ML-r²SCAN gives Mg5Te3Se2 (I-4m2) a mean lattice thermal conductivity with one isotope of each element at 300 K by the Boltzmann equation in r2SCAN of 10.2 W/(m K).
ML-r²SCAN gives AgHg2GaS4 (Pmn21) (temperature: 300) a mean lattice thermal conductivity with one isotope of each element at 300 K by the Boltzmann equation in r2SCAN of 0.45 W/(m K).
ML-r²SCAN predicts that Se6O11F2 (C2) (at 300 K) has an isotopically pure lattice thermal conductivity of 0.85 W/(m K).
ML-r²SCAN+U gives Gd5NbSi4O17 (Ima2) (at 300 K) an isotopically pure lattice thermal conductivity of 2.29 W/(m K).
ML-r²SCAN gives tetragonal HgSnCl₃ (I4₁22) a mean lattice thermal conductivity with one isotope of each element at 300 K by the Boltzmann equation in r2SCAN of 0.33 W/(m K).
ML-r²SCAN+rVV10 gives tetragonal Ga₄GeSb₂Se (I4̄2m) a mean lattice thermal conductivity with one isotope of each element at 300 K by the Boltzmann equation in r2SCAN of 10.3 W/(m K).
ML-r²SCAN predicts that Ba2Sr6Pr4Nb3SbO24 (Fm-3m) (at 300 K) has an isotopically pure lattice thermal conductivity of 1.43 W/(m K).
ML-r²SCAN+rVV10 gives monoclinic Al₄C₂SeS (P2₁) (at 300 K) an isotopically pure lattice thermal conductivity of 33 W/(m K).
ML-r²SCAN predicts that GeSi2P4 (I-42m) (temperature: 300) has a mean lattice thermal conductivity with one isotope of each element at 300 K by the Boltzmann equation in r2SCAN of 34 W/(m K).
ML-r²SCAN gives Lu2GeO5 (P21/c) (at 300 K) an isotopically pure lattice thermal conductivity of 3.3 W/(m K).
ML-r²SCAN gives tetragonal AgAlPo₂ (I4̄2d) a mean lattice thermal conductivity with one isotope of each element at 300 K by the Boltzmann equation in r2SCAN of 0.88 W/(m K).
ML-r²SCAN predicts that Na4IrO5 (P-1) (at 300 K) has an isotopically pure lattice thermal conductivity of 2.76 W/(m K).
ML-r²SCAN predicts that monoclinic BeTlOF₃ (P2₁/m) (temperature: 300) has a mean lattice thermal conductivity with one isotope of each element at 300 K by the Boltzmann equation in r2SCAN of 1.74 W/(m K).
ML-r²SCAN+rVV10 predicts that triclinic GeV₂Te₄ (P1̄) (temperature: 300) has a mean lattice thermal conductivity with one isotope of each element at 300 K by the Boltzmann equation in r2SCAN of 5.7 W/(m K).
ML-r²SCAN+U predicts that MgCu2F6 (P42/mnm) (at 300 K) has an isotopically pure lattice thermal conductivity of 6.3 W/(m K).
ML-r²SCAN+rVV10 gives cubic Y₂MnSe₄ (Fd3̄m) (at 300 K) an isotopically pure lattice thermal conductivity of 4.8 W/(m K).
ML-r²SCAN+rVV10 gives monoclinic Mn₂CdGeTe₂S₂ (C2) a mean lattice thermal conductivity with one isotope of each element at 300 K by the Boltzmann equation in r2SCAN of 1.88 W/(m K).
ML-r²SCAN predicts that trigonal Sm₂O₂(CN₂) (P3̄m1) (at 300 K) has an isotopically pure lattice thermal conductivity of 9.1 W/(m K).
ML-r²SCAN predicts that tetragonal BaMg₂Al₂N₄ (P4/m) has a mean lattice thermal conductivity with one isotope of each element at 300 K by the Boltzmann equation in r2SCAN of 10.6 W/(m K).
ML-r²SCAN gives tetragonal Hg₃BeS₄ (I4̄2m) (at 300 K) an isotopically pure lattice thermal conductivity of 0.61 W/(m K).
ML-r²SCAN gives orthorhombic BaSi₃H₂Se₆ (Pnma) (at 300 K) an isotopically pure lattice thermal conductivity of 0.94 W/(m K).
ML-r²SCAN+U predicts that cubic barium iron tantalate (Ba₂FeTaO₆) (Fm3̄m) (at 300 K) has an isotopically pure lattice thermal conductivity of 6.9 W/(m K).
ML-r²SCAN gives monoclinic Zn₂MgMoO₆ (P2₁/c) (at 300 K) an isotopically pure lattice thermal conductivity of 2.66 W/(m K).
ML-r²SCAN+rVV10 predicts that orthorhombic CsAgHfSe₂S (Pnma) (at 300 K) has an isotopically pure lattice thermal conductivity of 1.17 W/(m K).
ML-r²SCAN+U predicts that triclinic AgMn₂TeO₆ (P1) (at 300 K) has an isotopically pure lattice thermal conductivity of 2.48 W/(m K).
ML-r²SCAN predicts that hexagonal RhBO₃ (P6₃/m) has a mean lattice thermal conductivity with one isotope of each element at 300 K by the Boltzmann equation in r2SCAN of 53 W/(m K).
ML-r²SCAN predicts that monoclinic magnesium metasilicate (MgSiO₃) (Cc) (temperature: 300) has a mean lattice thermal conductivity with one isotope of each element at 300 K by the Boltzmann equation in r2SCAN of 6.0 W/(m K).
ML-r²SCAN gives monoclinic Rb₁₆Zn₉Sn₃H₄₀ (Cm) (at 300 K) an isotopically pure lattice thermal conductivity of 0.60 W/(m K).
ML-r²SCAN gives Be4As2Te (I-4) a mean lattice thermal conductivity with one isotope of each element at 300 K by the Boltzmann equation in r2SCAN of 24.9 W/(m K).
ML-r²SCAN+rVV10 predicts that orthorhombic Ba₅O₄S (Immm) (at 300 K) has an isotopically pure lattice thermal conductivity of 1.94 W/(m K).
ML-r²SCAN gives monoclinic Ba₂SrMoO₆ (P2₁/c) (at 300 K) an isotopically pure lattice thermal conductivity of 1.23 W/(m K).
ML-r²SCAN gives rhombohedral LaRaAsO (R3̄m) (at 300 K) an isotopically pure lattice thermal conductivity of 2.79 W/(m K).